Task: estimate the ML-DFT-r2SCAN result for titanium containing dissolved iron at 600 kelvin.
Answer: Gibbs energy of GB segregation -0.39 eV

Q: What does ML-DFT-r2SCAN give for H in Cu at 900 K?
A: The Gibbs energy of GB segregation is -0.19 eV.

Task: estimate the ML-DFT-r2SCAN result for aluminum containing dissolved cadmium at 750 kelvin.
Answer: Gibbs energy of GB segregation -0.37 eV

Task: estimate the ML-DFT-r2SCAN result for copper containing dissolved hafnium at 500 kelvin.
Answer: Gibbs energy of GB segregation -0.86 eV

Task: estimate the ML-DFT-r2SCAN result for silver containing dissolved lead at 900 kelvin.
Answer: Gibbs energy of GB segregation -0.27 eV

Task: estimate the ML-DFT-r2SCAN result for rhodium containing dissolved nickel at 900 kelvin.
Answer: Gibbs energy of GB segregation -0.21 eV

Task: estimate the ML-DFT-r2SCAN result for aluminum containing dissolved phosphorus at 700 kelvin.
Answer: Gibbs energy of GB segregation -0.57 eV

Q: What does ML-DFT-r2SCAN give for Ba in W at 600 K?
A: The Gibbs energy of GB segregation is -3.08 eV.